formula & symmetry & system & method & remark & formation energy with the Fermi level at midgap [eV] \\
\hline
InScSe$_2$ & R3m & indium interstitial, in the growth environment that most promotes this defect & ML-r2SCAN+rVV10 with HSE06 band edges & further charges may be stable & 1.05 \\